Surrogate-model predictions

With estimated r2SCAN+rVV10, we obtain for FeP2(001) [Pnnm] grown on BN(110) [F-43m] a W_sep of 1.2 J/m².
With estimated r2SCAN+rVV10, we obtain for MoTe2(001) [P21/m] grown on TbPO4(100) [I41/amd] (remark: this method failed a lab check: work of separation) a W_sep of 0.3 J/m².
With estimated r2SCAN+rVV10, we obtain for ZrPtGe(101) [Pnma] grown on Ti3Al(0001) [P63/mmc] a W_sep of 3.9 J/m².
Calculations on CdS(110) [F-43m] grown on SnF3(100) [Fm-3m] with estimated r2SCAN+rVV10 yield a W_sep of 0.6 J/m².
Calculations on WSi2(101) [I4/mmm] grown on BaNb4O6(001) [P4/mmm] with estimated r2SCAN+rVV10 yield a W_sep of 1.6 J/m².
With estimated r2SCAN+rVV10, we obtain for P4/mmm TaRu(111) on Fm-3m LiBr(100) (remark: this method failed a lab check: work of separation) a W_sep of 0.9 J/m².
Calculations on BaSb2O6(10-12) [P-31m] grown on NaCl(100) [Fm-3m] with estimated r2SCAN+rVV10 yield a W_sep of 0.6 J/m².
With estimated r2SCAN+rVV10, we obtain for Pm-3m MgAu(111) on P63/mmc Ti2GaN(0001) a W_sep of 3.4 J/m².
With estimated r2SCAN+rVV10, we obtain for Fm-3m NbC(100) on P4/mmm FePt(001) a W_sep of 3.7 J/m².
With estimated r2SCAN+rVV10, we obtain for Cu(111) in contact with BaWO4(001) (remark: this method failed a lab check: a work of adhesion's change between two substrates) a W_sep of 0.6 J/m².
Calculations on TaB(010) [Cmcm] grown on AgInSe2(101) [I-42d] with estimated r2SCAN+rVV10 (remark: this method failed a lab check: work of separation) yield a W_sep of 2.8 J/m².
With estimated r2SCAN+rVV10, we obtain for Ti2AlC(0001) [P63/mmc] grown on Mo(111) [Im-3m] a W_sep of 4.1 J/m².
Calculations on P-6m2 WC(10-10) on Cmc21 Si2N2O(110) with estimated r2SCAN+rVV10 (remark: this method failed a lab check: work of separation) yield a W_sep of 1.8 J/m².
Calculations on Fm-3m ErAs(100) on Pnma SrSnO3(101) with estimated r2SCAN+rVV10 (remark: this method failed a lab check: work of separation) yield a W_sep of 2.2 J/m².
Calculations on NbN(10-10) [P-6m2] grown on CuScO2(11-20) [P63/mmc] with estimated r2SCAN+rVV10 (remark: this method failed a lab check: work of separation) yield a W_sep of 1 J/m².
Calculations on Pt2Si3(0001) [P63/mmc] grown on Ru5Si3(010) [Pbam] with estimated r2SCAN+rVV10 yield a W_sep of 3.5 J/m².
Calculations on SrCl2(111) [Fm-3m] grown on Ba3V2O8(0001) [R-3m] with estimated r2SCAN+rVV10 yield a W_sep of 0.2 J/m².
Calculations on TiN(001) in contact with YSi(111) with estimated r2SCAN+rVV10 (remark: this method has passed no lab check, and failed one on pairs that react) yield a W_sep of 1.2 J/m².
Calculations on Cmcm Zr3AlN(001) on P63/mmc Co(0001) with estimated r2SCAN+rVV10 yield a W_sep of 3.8 J/m².
With estimated r2SCAN+rVV10, we obtain for NiAl(110) [Pm-3m] grown on MgWO4(110) [P2/c] (remark: this method failed a lab check: work of separation) a W_sep of 1 J/m².
With estimated r2SCAN+rVV10, we obtain for Au(001) in contact with Ti-ended Ti3SiC2(0001) (remark: this method has passed no lab check, and failed one on pairs that react) a W_sep of 4.6 J/m².
With estimated r2SCAN+rVV10, we obtain for Co2Si(100) [Pnma] grown on NaF(100) [Fm-3m] (remark: this method failed a lab check: work of separation) a W_sep of 0.9 J/m².
Calculations on ZrSi2(001) [Cmcm] grown on TiIr3(110) [Pm-3m] with estimated r2SCAN+rVV10 yield a W_sep of 4.6 J/m².
Calculations on Fm-3m VN(100) on Pmc21 AlInN2(010) [wurtzite (10-10)] with estimated r2SCAN+rVV10 (remark: this method failed a lab check: work of separation) yield a W_sep of 1.7 J/m².